Compound, Space group, System, Method, Remark, Result
CaGa₃Si₃N₇, P1, "Ca_N + N_Ca antisite pair, charge: 0", ML-r²SCAN, -, formation energy of a pair of neighbouring anti-site defects 7.27 eV
Mg₈Pb₈Bi₁₅F, C2, -, ML-HSEsol, -, enthalpy of formation -0.18 eV/atom
Nb₃Ni/amorphous ZrO₂ interface, -, -, ML-r²SCAN, a learned potential made the glass, unrelaxed work of separation 3.26 J/m2
Fe₅Pd₇(112) slab, P4/mmm, -, ML-PBEsol, -, surface energy 1.97 J/m2
"LaRhO₃(001) on an InP(100) substrate, lattice match 2", -, -, ML-r2SCAN+rVV10, this method failed a lab check, work of separation (WoS) 1.83 J/m2
Y₂SiO₅(101̄)/BaSnO₃(100) junction, -, -, ML-r2SCAN+rVV10 with HSE06 band edges, -, valence band offset (Y₂SiO₅ relative to BaSnO₃) -0.19 eV
Zn0.3125Cd0.6875Se/ZnS0.0625Se0.9375 on GaAs(110), -, -, ML-HSE06 with spin–orbit coupling, this method failed a lab check, valence band offset (Zn₀.₃₁₂₅Cd₀.₆₈₇₅Se relative to ZnS₀.₀₆₂₅Se₀.₉₃₇₅) 0.29 eV
La2CrVO6, R3, -, ML-r2SCAN+U, -, mh* 8.5 m_0
CuSi4O9, P-6c2, -, ML-HSE06, -, ion-clamped dielectric constant 2.42
MgCd₂Se₂S, Cmc2₁, sulfur vacancy (V_S), ML-HSE06, further charges may be stable, transition level ε(0/1+) measured from the VBM 1.26 eV
Y₃Mg₄Al₄, Immm, -, ML-r²SCAN, -, plasma energy ħω_p 3.06 eV
Al2(HPO3)3, Pc, -, ML-r²SCAN, without LO-TO splitting, highest-frequency Γ mode without LO–TO splitting 2637 cm^-1
K₂MgCl₄, Pbam, -, ML-r²SCAN, -, mh* 3.4 m_0
"R-3m Sb(0001) on P63mc AlN(11-20), fit 2", -, -, ML-r2SCAN+rVV10, this method failed a lab check, work of separation (WoS) 0.52 J/m2
amorphous SiO₂/HfO₂ interface modified by an oxide layer of 75 at.% Ag and 25 at.% P on a cation basis, -, -, ML-r²SCAN, a learned potential made the glass; this method failed a lab check; the HfO2 is largely crystalline, Vt shift -0.903 V
La₂Se₄O₁₁, C2/c, "lanthanum vacancy hopping, ion charge: 3, path: the easiest", ML-r2SCAN on a learned potential's paths, -, diffusion barrier 1.74 eV